Machine-learning estimates, not calculations

## diamond (C), Be on C's site next to Zn on C's site
ML-estimated HSE06 results
remark: shallow levels aren't counted
E(-1/-2) − E_VBM: 3.46 eV

## wurtzite BeO in P63mc, W atom occupying a Be site beside Ti replacing a Be atom
ML-estimated HSE06 results
binding energy (positive if they attract) (Ti_Be(0) + W_Be(+1) → Ti_Be–W_Be(+1)): 1.01 eV

## rutile SnO2 in P42/mnm, nearest-neighbour configuration of an extra Cu atom between lattice sites and Sc at a site normally held by Sn
ML-HSE06 results
energy lowering upon pairing, Sc_Sn(-1) + Cu_i(+1) → Sc_Sn–Cu_i(0): 0.94 eV

## crystalline InGaZnO4, with Ga and Zn ordered in rows, As on Zn's site next to Li on Zn's site
estimated HSE06 results
remark: shallow levels aren't counted
distance of the +1/0 level below the conduction band: 0.81 eV

## ZrO2, Mn(i) carrying total charge +1, monoclinic
ML-estimated r2SCAN results
long-range migration barrier: 2.92 eV

## diamond cubic Si in Fd-3m, one Pt atom in place of a host Si atom with substitutional Br on the Si site as its nearest neighbour
surrogate HSE06 results
complex binding energy for total charge +2: 1.53 eV

## bixbyite In2O3, 1NN complex of one O atom in an interstitial position with the K_In substitutional defect
ML-HSE06 results
complex binding energy for total charge 0: 2.12 eV

## Ge-I, Ni at an interstitial site immediately neighbouring N occupying one Ge site
surrogate HSE06 results
pair binding energy at total charge -1: 0.79 eV